NbRh3 (100)/CuTe (001)
functional: ML-r2SCAN+rVV10
contact potential difference (CPD): 0.12 eV